| compound | symmetry | case | method | result |
|---|---|---|---|---|
| Sr2ZnO3 | No. 15 | for T = 300 K | ML-r2SCAN meta-GGA | isotopically pure lattice thermal conductivity 1.9 W/(m K) |
| Hg2WMoO8 | No. 167 | for T = 300 K | ML-r2SCAN meta-GGA | isotopically pure lattice thermal conductivity 1.8 W/(m K) |
| YCu3S3 | No. 162 | for T = 300 K | ML-r2SCAN meta-GGA | isotopically pure lattice thermal conductivity 1.5 W/(m K) |
| Na4Ag2AsP | No. 38 | temperature: 300 | ML-r²SCAN+rVV10 | mean lattice thermal conductivity with one isotope of each element at 300 K by the Boltzmann equation in r2SCAN 1.4 W/(m K) |
| Ba2Zr7O16 | No. 148 | for T = 300 K | ML-r2SCAN meta-GGA | isotopically pure lattice thermal conductivity 5 W/(m K) |
| NiInIO6 | P42nm | at 300 K | ML-r2SCAN meta-GGA | isotopically pure lattice thermal conductivity 13 W/(m K) |
| CaSiO3 | No. 19 | - | ML-r²SCAN+rVV10 | mean lattice thermal conductivity with one isotope of each element at 300 K by the Boltzmann equation in r2SCAN 2.9 W/(m K) |
| TlTaO3 | No. 99 | - | ML-r2SCAN meta-GGA | mean lattice thermal conductivity with one isotope of each element at 300 K by the Boltzmann equation in r2SCAN 5 W/(m K) |
| CuTeSBr | No. 14 | temperature: 300 | ML-r²SCAN+rVV10 | mean lattice thermal conductivity with one isotope of each element at 300 K by the Boltzmann equation in r2SCAN 1.2 W/(m K) |
| AuSbS3 | No. 15 | for T = 300 K | ML-r²SCAN+rVV10 | isotopically pure lattice thermal conductivity 1.4 W/(m K) |
| Y3Ga3Al2O12 | Ia-3d | at 300 K | ML-r2SCAN meta-GGA | isotopically pure lattice thermal conductivity 10 W/(m K) |
| YTiF7 | P21/c | at 300 K | ML-r2SCAN meta-GGA | isotopically pure lattice thermal conductivity 1.9 W/(m K) |
| BaZn2NiSe4 | No. 40 | for T = 300 K | ML-r2SCAN meta-GGA | isotopically pure lattice thermal conductivity 1.4 W/(m K) |
| Sm4B6O15 | No. 15 | for T = 300 K | ML-r2SCAN meta-GGA | isotopically pure lattice thermal conductivity 4 W/(m K) |
| Mg2Sc3GaO8 | No. 8 | for T = 300 K | ML-r2SCAN meta-GGA | isotopically pure lattice thermal conductivity 16 W/(m K) |
| BaNi3Se4 | No. 2 | for T = 300 K | ML-r²SCAN+rVV10 | isotopically pure lattice thermal conductivity 1.4 W/(m K) |
| MgZnSiGeSb4 | No. 14 | for T = 300 K | ML-r²SCAN+rVV10 | isotopically pure lattice thermal conductivity 7 W/(m K) |
| NiFe2O4 | No. 164 | for T = 300 K | ML-r²SCAN+rVV10 | isotopically pure lattice thermal conductivity 21 W/(m K) |
| BeAl2Se4 | No. 227 | for T = 300 K | ML-r²SCAN+rVV10 | isotopically pure lattice thermal conductivity 11 W/(m K) |
| Si(OH)N | No. 36 | temperature: 300 | ML-r²SCAN+rVV10 | mean lattice thermal conductivity with one isotope of each element at 300 K by the Boltzmann equation in r2SCAN 31 W/(m K) |
| Fr2K4Fe2O5 | No. 146 | for T = 300 K | ML-r²SCAN+U | isotopically pure lattice thermal conductivity 0.7 W/(m K) |
| CsGaP2 | No. 67 | - | ML-r2SCAN meta-GGA | mean lattice thermal conductivity with one isotope of each element at 300 K by the Boltzmann equation in r2SCAN 1.9 W/(m K) |
| Ca13Al6Ge2As16 | No. 224 | for T = 300 K | ML-r²SCAN+rVV10 | isotopically pure lattice thermal conductivity 1.8 W/(m K) |
| Sc3GaO6 | No. 148 | for T = 300 K | ML-r2SCAN meta-GGA | isotopically pure lattice thermal conductivity 13 W/(m K) |
| Cs2Hg2CdSnP4 | No. 21 | temperature: 300 | ML-r2SCAN meta-GGA | mean lattice thermal conductivity with one isotope of each element at 300 K by the Boltzmann equation in r2SCAN 0.7 W/(m K) |
| TbTiO3Cl | No. 12 | - | ML-r2SCAN meta-GGA | mean lattice thermal conductivity with one isotope of each element at 300 K by the Boltzmann equation in r2SCAN 3 W/(m K) |
| HgC4N2H14Cl4 | No. 14 | temperature: 300 | ML-r2SCAN meta-GGA | mean lattice thermal conductivity with one isotope of each element at 300 K by the Boltzmann equation in r2SCAN 0.8 W/(m K) |
| NaSc2InGe2Te7 | No. 122 | temperature: 300 | ML-r²SCAN+rVV10 | mean lattice thermal conductivity with one isotope of each element at 300 K by the Boltzmann equation in r2SCAN 0.7 W/(m K) |
| H15C16O2 | No. 2 | for T = 300 K | ML-r²SCAN+rVV10 | isotopically pure lattice thermal conductivity 1.8 W/(m K) |
| Sr3Si3B4P4C | No. 3 | temperature: 300 | ML-r²SCAN+rVV10 | mean lattice thermal conductivity with one isotope of each element at 300 K by the Boltzmann equation in r2SCAN 6 W/(m K) |
| Zn5In2Ga4GeS12 | C2 | temperature: 300 | ML-r²SCAN+rVV10 | mean lattice thermal conductivity with one isotope of each element at 300 K by the Boltzmann equation in r2SCAN 8 W/(m K) |
| SmHfF7 | No. 14 | for T = 300 K | ML-r2SCAN meta-GGA | isotopically pure lattice thermal conductivity 1.5 W/(m K) |